Estimates for ideal, clean interfaces

ML-estimated r2SCAN+rVV10 gives In$_2$Si$_2$O$_7$(010) (C2/m) on InGaO$_3$(10$\bar{1}$2) (P6$_3$/mmc) a work of separation W$_{sep}$ of 1.57 J/m2.

ML-estimated r2SCAN+rVV10 gives Co(0001) (P6$_3$/mmc) on Ac(111) (Fm$\bar{3}$m) a work of separation W$_{sep}$ of 2.99 J/m2.

ML-estimated r2SCAN+rVV10 predicts that Ti$_3$AlN(110) (Pm$\bar{3}$m) on HfC(100) (Fm$\bar{3}$m) has a work of separation W$_{sep}$ of 3.48 J/m2.

ML-estimated r2SCAN+rVV10 gives MnAs(10$\bar{1}$0) (P6$_3$/mmc) on SrTiO$_3$(100) (Pm$\bar{3}$m) (remark: this method failed a lab check: work of separation) a work of separation W$_{sep}$ of 0.67 J/m2.

ML-estimated r2SCAN+rVV10 predicts that PtSi(100) (Pnma) on CuS$_2$(100) (Pa$\bar{3}$) has a work of separation W$_{sep}$ of 1.24 J/m2.

ML-estimated r2SCAN+rVV10 gives Fm-3m Al(111) on I4/mmm K2MgH4(001) (remark: this method failed a lab check: work of separation) a work of separation W$_{sep}$ of 0.3 J/m2.

ML-estimated r2SCAN+rVV10 predicts that InGaSb$_2$(100) (P$\bar{4}$m2) [zincblende (110)] on RbNdSe$_2$(10$\bar{1}$4) (R$\bar{3}$m) has a work of separation W$_{sep}$ of 0.42 J/m2.

ML-estimated r2SCAN+rVV10 predicts that Pm-3m FeRh(100) on Pnnm RuAs2(101) (remark: this method failed a lab check: work of separation) has a work of separation W$_{sep}$ of 3.27 J/m2.

ML-estimated r2SCAN+rVV10 gives orthorhombic IrGe(011)/orthorhombic Ag2BaSnSe4(001) (remark: this method failed a lab check: work of separation) a work of separation W$_{sep}$ of 0.83 J/m2.

ML-estimated r2SCAN+rVV10 gives V$_5$Si$_3$(100) (I4/mcm) on IrF$_3$(10$\bar{1}$1) (R$\bar{3}$c) (remark: this method failed a lab check: work of separation) a work of separation W$_{sep}$ of 4.52 J/m2.

ML-estimated r2SCAN+rVV10 predicts that CoB(210) (Pnma) on HfTe$_3$(001) (P2$_1$/m) has a work of separation W$_{sep}$ of 1.02 J/m2.

ML-estimated r2SCAN+rVV10 predicts that Nb$_3$Te(100) (Pm$\bar{3}$n) on TiSi(001) (Pnma) has a work of separation W$_{sep}$ of 3.26 J/m2.

ML-estimated r2SCAN+rVV10 predicts that InTe(100) (Fm$\bar{3}$m) on BiOF(001) (P4/nmm) (remark: this method failed a lab check: work of separation) has a work of separation W$_{sep}$ of 0.4 J/m2.

ML-estimated r2SCAN+rVV10 gives Fm-3m TiC(100) on Pnma Sr3GeO(010) (remark: this method failed a lab check: work of separation) a work of separation W$_{sep}$ of 1.24 J/m2.

ML-estimated r2SCAN+rVV10 predicts that Ba$_3$P$_4$(010) (Fdd2) on CsAgO(110) (I4/m) has a work of separation W$_{sep}$ of 0.79 J/m2.

ML-estimated r2SCAN+rVV10 gives Rh$_2$P(111) (Fm$\bar{3}$m) on Ga(100) (Cmce) a work of separation W$_{sep}$ of 2.34 J/m2.

ML-estimated r2SCAN+rVV10 predicts that W(100) (Im$\bar{3}$m) on Co(111) (Fm$\bar{3}$m) has a work of separation W$_{sep}$ of 5.12 J/m2.

ML-estimated r2SCAN+rVV10 gives Ca$_3$Ti$_2$O$_7$(100) (Cmc2$_1$) on MgSc$_2$S$_4$(100) (Fd$\bar{3}$m) a work of separation W$_{sep}$ of 0.89 J/m2.

ML-estimated r2SCAN+rVV10 predicts that TiO$_2$(110) (P4$_2$/mnm) on BaTiSi$_3$O$_9$(0001) (P$\bar{6}$c2) has a work of separation W$_{sep}$ of 1.63 J/m2.

ML-estimated r2SCAN+rVV10 predicts that AuZn(100) (Pm$\bar{3}$m) on K$_2$Te(111) (Fm$\bar{3}$m) (remark: this method failed a lab check: work of separation) has a work of separation W$_{sep}$ of 0.63 J/m2.

ML-estimated r2SCAN+rVV10 gives P63/mcm Ti5Si3(10-10) on C2/m TaSb2(001) a work of separation W$_{sep}$ of 3.5 J/m2.

ML-estimated r2SCAN+rVV10 gives Ru(10$\bar{1}$1) (P6$_3$/mmc) on KNdTe$_2$(10$\bar{1}$4) (R$\bar{3}$m) (remark: this method failed a lab check: work of separation) a work of separation W$_{sep}$ of 1.81 J/m2.

ML-estimated r2SCAN+rVV10 gives SrCaSn(001) (Pnma) on NaMgAs(001) (P4/nmm) a work of separation W$_{sep}$ of 0.65 J/m2.

ML-estimated r2SCAN+rVV10 predicts that MgPd(100) (Pm$\bar{3}$m) on Ga$_2$S$_3$(010) (Cc) (remark: this method failed a lab check: work of separation) has a work of separation W$_{sep}$ of 1.31 J/m2.